Machine-learning estimates, not calculations

Task: estimate the ML-estimated r2SCAN+rVV10 result for tetragonal MoSi2(001) with a tetragonal Zr9S2(001) overlayer.
Answer: work of separation 4.12 J/m²

Task: estimate the ML-estimated r2SCAN+rVV10 result for cubic LaRu2(111) with a trigonal TiSe2(0001) overlayer.
Answer: work of separation 1.89 J/m²

Q: What does ML-estimated r2SCAN+rVV10 give for cubic RuAl(100) with a tetragonal TiAlN2(001) [rock salt (100)] overlayer?
A: The work of separation is 6.25 J/m².

Task: estimate the ML-estimated r2SCAN+rVV10 result for tetragonal CuGaSe2(110) with a half-Heusler YPtSb(110) overlayer.
Answer: work of separation 1.13 J/m²

Q: What does ML-estimated r2SCAN+rVV10 give for cubic FeCo(110) with a cubic NbN(100) overlayer?
A: The work of separation is 2.83 J/m².

Q: What does ML-estimated r2SCAN+rVV10 give for Os(0001) on LaOBr(001) (matlockite structure) (remark: this method failed a lab check: a work of adhesion's change between two substrates)?
A: The work of separation is 0.58 J/m².

Q: What does ML-estimated r2SCAN+rVV10 give for cubic CuCl(100) with a monoclinic Hf2Te(001) overlayer (remark: this method failed a lab check: work of separation)?
A: The work of separation is 0.97 J/m².

Q: What does ML-estimated r2SCAN+rVV10 give for orthorhombic FeSe2(101) with a tetragonal ThOSe(001) overlayer?
A: The work of separation is 1.11 J/m².

Q: What does ML-estimated r2SCAN+rVV10 give for orthorhombic CdP2(100) with a cubic KBr(100) overlayer?
A: The work of separation is 0.32 J/m².

Task: estimate the ML-estimated r2SCAN+rVV10 result for P63/mmc AuSn(0001) on Cmcm MgTi2O5(110) (remark: this method failed a lab check: work of separation).
Answer: work of separation 0.46 J/m²

Q: What does ML-estimated r2SCAN+rVV10 give for CsCl-type VTc(111) with an α-Co2Si(101) overlayer?
A: The work of separation is 5.01 J/m².

Q: What does ML-estimated r2SCAN+rVV10 give for rhombohedral Sr3P2O8(0001) with a hexagonal C(0001) overlayer (remark: this method failed a lab check: work of separation)?
A: The work of separation is 0.36 J/m².

Task: estimate the ML-estimated r2SCAN+rVV10 result for cubic SrCl2(111) with a tetragonal NbP(001) overlayer (remark: this method failed a lab check: work of separation).
Answer: work of separation 0.8 J/m²

Task: estimate the ML-estimated r2SCAN+rVV10 result for cubic CoAl(110) with a cubic ThN(111) overlayer.
Answer: work of separation 3.47 J/m²

Q: What does ML-estimated r2SCAN+rVV10 give for tetragonal Mo5Si3(101) with a Cu3Au-type VIr3(111) overlayer?
A: The work of separation is 5.07 J/m².

Q: What does ML-estimated r2SCAN+rVV10 give for Cmcm ZrSi(001) on P4/mmm CoPt(001)?
A: The work of separation is 4.29 J/m².

Q: What does ML-estimated r2SCAN+rVV10 give for tetragonal Ta2B(001) with a tetragonal HfSiS(001) overlayer?
A: The work of separation is 2.98 J/m².

Task: estimate the ML-estimated r2SCAN+rVV10 result for TaN(10-10) [P-6m2] with a L12 Ni3Si(100) overlayer.
Answer: work of separation 3.27 J/m²

Task: estimate the ML-estimated r2SCAN+rVV10 result for tetragonal TaMoN(001) with a tetragonal Ta3B2(110) overlayer.
Answer: work of separation 3.26 J/m²

Q: What does ML-estimated r2SCAN+rVV10 give for P4/mmm TiAlN2(110) [rock salt (100)] on F-43m ZnS(100) (remark: this method failed a lab check: work of separation)?
A: The work of separation is 0.86 J/m².

Task: estimate the ML-estimated r2SCAN+rVV10 result for cubic SrHg(100) with a tetragonal ZrAl3(101) overlayer.
Answer: work of separation 1.95 J/m²

Task: estimate the ML-estimated r2SCAN+rVV10 result for ferroelectric orthorhombic HfO2(110) with a monoclinic Ta2O5(100) overlayer.
Answer: work of separation 2.01 J/m²

Task: estimate the ML-estimated r2SCAN+rVV10 result for hexagonal Be(10-11) with a CsCl-type TiTc(110) overlayer.
Answer: work of separation 4.28 J/m²

Q: What does ML-estimated r2SCAN+rVV10 give for Ag(001) on Ta2O5(110) (B-type pentoxide structure) (remark: this method failed a lab check: a work of adhesion's change between two substrates)?
A: The work of separation is 0.82 J/m².